Estimated by a model fitted to DFT

compound; theory; work of separation (WoS) [J/m²]
Pnna GeAsSe(001) on I-42m Cu2ZnGeS4(001); ML-predicted r²SCAN+rVV10; 0.46
Pd (111) [Fm-3m] grown on As (0001) [R-3m]; ML-predicted r²SCAN+rVV10; 2.13
VIr3 (111) [Pm-3m] grown on MnIr (101) [P4/mmm]; ML-predicted r²SCAN+rVV10; 5.63
ZrC (100) [Fm-3m] grown on NbRh3 (100) [Pm-3m]; ML-predicted r²SCAN+rVV10; 3.48